Al3BC3 (space group P63/mmc) was studied in ML-r2SCAN+rVV10, where its hole mass equals 1.30 m_e.
SnCo5Tl2K4F21 (space group No. 44) was studied in ML-r2SCAN+U, where its hole mass equals 28.1 m_e.
ZrBi3Li3Se8 (space group No. 1) was studied in ML-r2SCAN+rVV10, where its hole mass equals 0.53 m_e.
Within ML-r²SCAN, InAlTa2Sr2Ba2O12 (space group No. 194) is found to have a hole mass of 2.23 m_e.
Within ML-r2SCAN+rVV10, MgLi2H4 (space group No. 91) is found to have a hole mass of 1.46 m_e.
Ti8Na4Rb3F43 (space group No. 194) was studied in ML-r²SCAN, where its hole mass equals 24.5 m_e.
Within ML-r2SCAN+rVV10, ScTlS2 (space group No. 166) is found to have a hole mass of 0.33 m_e.
GePt2Se2F16 (space group Pmn21) was studied in ML-r²SCAN, where its hole mass equals 17.9 m_e.